Neural-network predictions (not calculations):

ML-r2SCAN+rVV10 predicts that Cu(111) on ZnAl2O4(001) (spinel structure) (remark: this method failed a lab check) has an ideal work of separation of 0.9 J/m2.
ML-r2SCAN+rVV10 gives a Na(110)/LaOCl(001) (matlockite structure) stack (remark: this method failed a lab check) an ideal work of separation of 0.2 J/m2.
ML-r2SCAN+rVV10 gives a Re(0001)/Li$_{2}$SiO$_{3}$(100) (lithium metasilicate structure) stack (remark: this method failed a lab check) an ideal work of separation of 0.6 J/m2.
ML-r2SCAN+rVV10 gives Cu(001) on Sn-ended SrSnO3(010) (orthorhombic perovskite structure) (remark: this method failed a lab check) an ideal work of separation of 1.7 J/m2.